Neither calculated nor measured, every value below is a machine-learned model's estimate of what the named method would find. Some random noise has been added.

Based on ML-HSE06, the binding energy of the added interstitial for the N_i defect added to a single C2V defect in silicon (remark: all defects neutral) is estimated at about 3.3 eV.
Checked the ML-HSE06 binding energy (positive if they attract) (between neutral defects) for a complex of substitutional Pt and substitutional Zr in α-germanium and got about 1.5 eV.
ML-HSE06 puts the binding energy (positive if they attract) (between neutral defects) for the Na–Ag complex (Naᵢ–Agᵢ) in zinc blende GaP (No. 216) at 0.9 eV.
As for the Mn_i defect located at the Si(110)/Hf (hcp) boundary (remark: an idealized interface), the segregation energy (best interface site versus semiconductor bulk, negative values favour pile-up) with ML-r2SCAN comes out at about -3.59 eV.
In the case of Mn at an interstitial site at the SiGe(001) face beneath a layer of Sc (remark: an idealized interface), the segregation energy (negative when the best interface site is more stable than a site inside the semiconductor) from ML-r2SCAN is -1.1 eV.
The entry for the nitrogen-strontium pair (NO–SrAl) in rhombohedral perovskite LAO records the ML-HSE06 binding energy (positive if they attract) (between neutral defects) as 0.08 eV.
Here the segregation energy (negative when the best interface site is more stable than a site inside the semiconductor) for one F atom in an interstitial position at the interface between Ni₂B and Si(111) (remark: an idealized interface) is given by ML-r2SCAN as -0.5 eV.
